Surrogate-model predictions for materials that may not exist (not calculations).

We ran ML-r2SCAN with hybrid band edges on amorphous Zn<sub>0.7</sub>La<sub>0.3</sub>O<sub>1.15</sub> in contact with InGaAs<sub>2</sub> (remark: a learned potential made the glass; this method failed a lab check) and found that its electron barrier is 1.24 eV.